Surrogate-model predictions for real and hypothetical materials

[ML-r²SCAN + SOC] triclinic BeInAlTeSe3 (space group No. 1): conduction-band spin-splitting coefficient α = 0.2040 eV Å
[ML-r²SCAN + SOC] monoclinic Rb2NaTlBr4 (space group No. 10): conduction-band spin-splitting coefficient α = 0.0000 eV Å